Properties predicted by machine learning for possibly hypothetical materials.

| formula | symmetry | functional | estimated onset above band gap [eV] |
|---|---|---|---|
| La6Ga2SiTe14 | P3 | ML-r2SCAN+rVV10 shifted to the HSE06 gap | 0.38 |
| BaCe₂MnS₅ | I4/mcm | ML-r2SCAN shifted to the HSE06 gap | 0.18 |
| RbNa₂Pb₂Br₇ | I4/mmm | ML-r2SCAN shifted to the HSE06 gap + spin-orbit coupling | 0.02 |
| K2Sr(CO3)2 | R-3m | ML-r2SCAN+rVV10 shifted to the HSE06 gap | 1.42 |
| GeAs2O7 | C2 | ML-r2SCAN shifted to the HSE06 gap | 0.35 |
| KSnCeCl₆ | P3̄1c | ML-r2SCAN+U shifted to the HSE06 gap | 1.26 |
| phosphorus trioxide (P₂O₃) | P2₁/c | ML-r2SCAN+rVV10 shifted to the HSE06 gap | 0.15 |
| AsH₁₆C₁₈N₃ | Fdd2 | ML-r2SCAN+rVV10 shifted to the HSE06 gap | 0.05 |
| C₁₁H₁₄BrFO₂ | C2 | ML-r2SCAN+rVV10 shifted to the HSE06 gap | 0.06 |
| LiTlPbF₆ | P3̄1c | ML-r2SCAN+rVV10 shifted to the HSE06 gap | 0.31 |
| BaCuF₅ | Immm | ML-r2SCAN shifted to the HSE06 gap | 0.27 |
| TlPt(SO₄)₂ | C2/m | ML-r2SCAN shifted to the HSE06 gap | 0.23 |
| Ca₂FeCrO₆ | P2₁/c | ML-r2SCAN+U shifted to the HSE06 gap | 0.15 |
| AcBrClF | Cmc2₁ | ML-r2SCAN+rVV10 shifted to the HSE06 gap | 0.33 |
| GaRhF₆ | R3̄ | ML-r2SCAN shifted to the HSE06 gap | 0.13 |
| B3AsP2 | Cc | ML-r2SCAN+rVV10 shifted to the HSE06 gap | 1.79 |
| BaYAlS₄ | P2₁/m | ML-r2SCAN shifted to the HSE06 gap | 0.97 |
| Cs4Pb8Sn | I4mm | ML-r2SCAN shifted to the HSE06 gap + spin-orbit coupling | 0.08 |
| Sr₃BiRhO₆ | R3̄c | ML-r2SCAN+U shifted to the HSE06 gap | 0.12 |
| C₂₀H₁₈Fe₃N₄S₁₈ | P1̄ | ML-r2SCAN+rVV10 shifted to the HSE06 gap | 0.03 |
| ZrTiPb₂Se₈ | Fmm2 | ML-r2SCAN+rVV10 shifted to the HSE06 gap | 0.37 |
| PdPtTeO₆ | C2/c | ML-r2SCAN shifted to the HSE06 gap | 0.12 |
| C₂₆H₁₆Fr₈O₄ | P1̄ | ML-r2SCAN+rVV10 shifted to the HSE06 gap | 0.12 |
| NaAg₂IrCl₆ | R3̄ | ML-r2SCAN+rVV10 shifted to the HSE06 gap | 0.16 |